Surrogate-model predictions for real and hypothetical materials.

We ran ML-r2SCAN meta-GGA on N6MgZn (space group I4/mmm, no. 139) and found that its Poisson ratio is 0.34.